Rough figures, taken from calculations and perturbed at random

approximate HSE06 run on 4H-SiC, pair made of vanadium incorporated on the Si sublattice and P incorporated on the C sublattice finished: E_bind ((P_C-vanadium_Si)⁰ from P_C⁺ + vanadium_Si⁻, positive means attraction) = 0.69 eV
approximate HSE06 run on diamond-cubic Ge (space group Fd-3m), C on Ge's site next to N on Ge's site finished: E_bind (neutral defects, positive means attraction) = 0.75 eV
approximate HSE06 run on β-Ga2O3, pair made of an O interstitial and interstitial H finished: E_bind ((H_i-O_i)⁻ from H_i⁺ + O_i²⁻, positive means attraction) = 1.76 eV
approximate HSE06 run on rhombohedral LaAlO3 (space group R-3c), pair made of interstitial H and interstitial H finished: E_bind ((H_i-H_i)²⁺ from H_i⁺ + H_i⁺, positive means attraction) = 0.25 eV
approximate HSE06 run on C (space group Fd-3m), pair made of interstitial H and substitutional Si finished: E_bind ((Si_C-H_i)⁻ from Si_C⁰ + H_i⁻, positive means attraction) = 0.26 eV
approximate HSE06 run on diamond cubic Si (space group Fd-3m), pair made of interstitial O and interstitial N finished: E_bind (Fermi level in the middle of the gap, positive means attraction) = 1.88 eV
approximate r2SCAN run on rock-salt MgO, interstitial Ni (Ni_i) diffusion, +2 charge state, unpaired electrons: 2 finished: migration barrier in all three dimensions = 0.67 eV
approximate HSE06 run on zinc-blende GaAs, pair made of Te incorporated on the As sublattice and an As-on-Ga antisite defect finished: ε(+/0) − E_v = 1.27 eV
approximate r2SCAN run on α-quartz SiO2, interstitial Hf (Hf_i) diffusion, +4 charge state (remark: r2SCAN's barrier changed by +0.37 eV from the smaller supercell to the larger, so it may not be converged in the cell's size) finished: ΔE_m ([0 0 1] direction) = 0.73 eV
approximate HSE06 run on sapphire (Al2O3), pair made of an O interstitial and Hf incorporated on the Al sublattice finished: E_bind (neutral defects, positive means attraction) = 3.31 eV
approximate HSE06 run on cubic Sc2O3, oxygen divacancy finished: E_bind ((V_O-V_O)⁺ from V_O⁰ + V_O⁺, positive means attraction) = 0.41 eV
approximate HSE06 run on hexagonal BN, pair made of O incorporated on the N sublattice and O incorporated on the N sublattice finished: E_bind ((O_N-O_N)⁰ from O_N⁰ + O_N⁰, positive means attraction) = 2.13 eV
approximate HSE06 run on m-HfO2, pair made of interstitial Cu and Si incorporated on the Hf sublattice finished: E_c − ε(2+/+) = 2.99 eV
approximate HSE06 run on wurtzite BeO, pair made of interstitial H and F incorporated on the O sublattice (remark: some electrons of F_O–H_i(-4) may be the host's own; F_O–H_i(-4) may not be converged; some electrons of F_O(-3) may be the host's own) finished: E_bind ((F_O-H_i)⁴⁻ from F_O³⁻ + H_i⁻, positive means attraction) = -0.29 eV
approximate HSE06 run on InGaZnO4 (space group P2/m), pair made of Sn incorporated on the Ga sublattice and Al incorporated on the Ga sublattice, an ordered alloy finished: E_bind (Fermi level at the valence band maximum, positive means attraction) = 0.15 eV
approximate HSE06 run on w-AlN, pair made of Sc incorporated on the Al sublattice and O incorporated on the N sublattice finished: E_bind ((O_N-Sc_Al)⁻ from O_N⁻ + Sc_Al⁰, positive means attraction) = 0.55 eV
approximate HSE06 run on Si2N2O (space group Cmc2_1), pair made of interstitial H and a N-on-O antisite defect finished: E_bind ((N_O-H_i)²⁻ from N_O⁻ + H_i⁻, positive means attraction) = -0.02 eV
approximate HSE06 run on A-La2O3, pair made of an O-site vacancy and Al incorporated on the La sublattice finished: E_bind ((Al_La-V_O)⁻ from Al_La⁻ + V_O⁰, positive means attraction) = 0.32 eV
approximate HSE06 run on wurtzite ZnO (space group P63mc), Sn on Zn's site next to a vacancy of Zn finished: E_bind ((Sn_Zn-V_Zn)⁺ from Sn_Zn²⁺ + V_Zn⁻, positive means attraction) = 1.46 eV
approximate HSE06 run on fluorite CaF2, pair made of a F interstitial and O incorporated on the F sublattice (remark: the host may rearrange around O_F(+1)) finished: E_bind ((O_F-F_i)⁰ from O_F⁺ + F_i⁻, positive means attraction) = 2.26 eV
approximate HSE06 run on tetragonal SrTiO3 (space group I4/mcm), Fe on Ti's site next to a vacancy of O (remark: sensitive to the host's soft mode; the perfect host can distort, which the reference lacks) finished: E_c − ε(4+/3+) = 3.67 eV
approximate HSE06 run on wurtzite GaN (space group P6_3mc), pair made of interstitial H and Cd incorporated on the Ga sublattice finished: E_bind (Fermi level in the middle of the gap, positive means attraction) = 0.92 eV
approximate HSE06 run on alpha-quartz GeO2, pair made of an O-site vacancy and N incorporated on the O sublattice (remark: N_O–v_O(0) has rearranged away from the named sites) finished: E_bind (neutral defects, positive means attraction) = 1.1 eV
approximate HSE06 run on ordered Hf0.5Zr0.5O2 (space group Pc), pair made of Sc incorporated on the Hf sublattice and La incorporated on the Hf sublattice, an ordered alloy (remark: the host may rearrange around La_Hf–Sc_Hf(0)) finished: E_bind ((La_Hf-Sc_Hf)⁰ from La_Hf⁰ + Sc_Hf⁰, positive means attraction) = 0.89 eV
approximate HSE06 run on cubic In2O3, pair made of N incorporated on the O sublattice and Ga incorporated on the In sublattice finished: ε(+/0) − E_v = 2.22 eV
approximate HSE06 run on cuprite (Cu2O), pair made of Zn incorporated on the Cu sublattice and Cl incorporated on the O sublattice (remark: the host may rearrange around Cl_O(-1)) finished: E_bind ((Cl_O-Zn_Cu)⁰ from Cl_O⁻ + Zn_Cu⁺, positive means attraction) = 1.39 eV
approximate r2SCAN run on bixbyite Y2O3, interstitial Zn (Zn_i) diffusion, neutral (remark: In r2SCAN a form with the displaced host atom further from the guest, or the host further rearranged, lies up to 0.4 eV below the lowest compact form) finished: migration barrier in all three dimensions = 0.66 eV
approximate HSE06 run on β-Si3N4, interstitial La (La_i) diffusion, +3 charge state finished: ΔE_m ([0 0 1] direction) = 0.07 eV
approximate HSE06 run on cubic BAs (space group F-43m), pair made of a B-site vacancy and Si incorporated on the B sublattice finished: E_bind ((Si_B-V_B)⁻ from Si_B⁺ + V_B²⁻, positive means attraction) = 0.93 eV
approximate HSE06 run on bulk 2H-WSe2, interstitial P (P_i) diffusion, +1 charge state (remark: r2SCAN's barrier changed by +0.12 eV from the smaller supercell to the larger, so it may not be converged in the cell's size; At the lowest form or the saddle a carrier is only weakly bound, and spreads over much of the supercell) finished: barrier to migration along the (0 0 1) plane = 1.18 eV
approximate HSE06 run on anatase TiO2 (space group I4_1/amd), pair made of N incorporated on the O sublattice and N incorporated on the O sublattice (remark: a level of N_O–N_O may be missing) finished: ε(4+/2+) − E_v = 2.28 eV
approximate r2SCAN run on WS2 (space group P63/mmc), Ti migration by the interstitial mechanism, bulk 2H, charge +2, unpaired electrons: 2 (remark: r2SCAN's barrier changed by -0.15 eV from the smaller supercell to the larger, so it may not be converged in the cell's size) finished: barrier to migration along the (0 0 1) plane = 1.17 eV